# Estimates from a network trained on simulations for materials that may not exist (not calculations)

La₅Bi₂Sb₂ (space group C2/m), Sb_Bi + Bi_Sb antisite pair, charge: 0 by ML-r²SCAN+rVV10 => site-exchange energy for two neighboring atoms -0.07 eV
Ca₃Ga₃Ge₂SbO₁₄ (space group P321), Ga_Ge + Ge_Ga antisite pair, charge: 0 by ML-r²SCAN => site-exchange energy for two neighboring atoms 0.79 eV
Y3MoO7 (space group P212121), Y and Mo on each other's sites, charge: 0 by ML-r²SCAN+U => site-exchange energy for two neighboring atoms 2.05 eV
TiAl3 (space group I4/mmm), Al and Ti on each other's sites, charge: 0 by ML-r²SCAN => site-exchange energy for two neighboring atoms 2.28 eV
Cu₂ZnSi (space group Fm3̄m), Si_Zn + Zn_Si antisite pair, charge: 0 by ML-r²SCAN => site-exchange energy for two neighboring atoms 0.05 eV
Mg₆Zr₂Zn (space group I4/mmm), Zr_Zn + Zn_Zr antisite pair, charge: 0 by ML-r²SCAN => site-exchange energy for two neighboring atoms 1.00 eV
KTl₂Hg₃Se₃ (space group P2₁/c), Tl_Hg + Hg_Tl antisite pair, charge: 0 by ML-r²SCAN+rVV10 => site-exchange energy for two neighboring atoms 0.40 eV
TiTa3C4 (space group Pm-3m), Ta and Ti on each other's sites, charge: 0 by ML-r²SCAN => site-exchange energy for two neighboring atoms 0.00 eV
MoBiO3 (space group Pnma), Mo and Bi on each other's sites, charge: 0 by ML-r²SCAN+U => site-exchange energy for two neighboring atoms 2.56 eV
AlGa₃N₄ (space group P4̄3m), Ga_Al + Al_Ga antisite pair, charge: 0 by ML-r²SCAN => site-exchange energy for two neighboring atoms 0.03 eV
SrMgCuSn₂ (space group Cm), Sn_Cu + Cu_Sn antisite pair, charge: 0 by ML-r²SCAN => site-exchange energy for two neighboring atoms 0.94 eV
Ba₂PaFe₃CoSi₃ (space group P6̄2m), Co_Si + Si_Co antisite pair, charge: 0 by ML-r²SCAN => site-exchange energy for two neighboring atoms 1.41 eV
CuFeO₂ (space group Pna2₁), Cu_Fe + Fe_Cu antisite pair, charge: 0 by ML-r²SCAN => site-exchange energy for two neighboring atoms 0.69 eV
V₆₄RhAl₃₁C₃₂ (space group P6̄m2), Rh_C + C_Rh antisite pair, charge: 0 by ML-r²SCAN => site-exchange energy for two neighboring atoms 0.29 eV
GaN (space group P6₃mc), Ga_N + N_Ga antisite pair, charge: 0 by ML-r²SCAN => site-exchange energy for two neighboring atoms 13.83 eV
Hf₂Zn (space group I4/mmm), Zn_Hf + Hf_Zn antisite pair, charge: 0 by ML-r²SCAN => site-exchange energy for two neighboring atoms 1.90 eV
Sc₈PtIn₃ (space group P6₃mc), Pt_In + In_Pt antisite pair, charge: 0 by ML-r²SCAN => site-exchange energy for two neighboring atoms 1.01 eV
RhAu7 (space group Fm-3m), Au and Rh on each other's sites, charge: 0 by ML-r²SCAN => site-exchange energy for two neighboring atoms -0.03 eV
Mn₂B₇Te₆Pd₈ (space group C2/m), B_Pd + Pd_B antisite pair, charge: 0 by ML-r²SCAN => site-exchange energy for two neighboring atoms 2.82 eV
YMg₂Pt₂ (space group Cmc2₁), Pt_Y + Y_Pt antisite pair, charge: 0 by ML-r²SCAN => site-exchange energy for two neighboring atoms 3.39 eV
C10H14Br4CoN4 (space group C2/c), Br and N on each other's sites, charge: 0 by ML-r²SCAN+rVV10 => site-exchange energy for two neighboring atoms 5.29 eV
Fe₅Si₂B (space group I4/mcm), B_Si + Si_B antisite pair, charge: 0 by ML-r²SCAN => site-exchange energy for two neighboring atoms 0.59 eV
CaP₂O₆ (space group P3̄1m), P_Ca + Ca_P antisite pair, charge: 0 by ML-r²SCAN => site-exchange energy for two neighboring atoms 8.56 eV
Mg2GaAs3Pd2Au (space group Cccm), As and Pd on each other's sites, charge: 0 by ML-r²SCAN => site-exchange energy for two neighboring atoms 1.21 eV